Surrogate-model predictions

orthorhombic Ti6Ge5(010)/tetragonal HfH2(101) stack / estimated r2SCAN+rVV10 / separation work 2.58 J m-2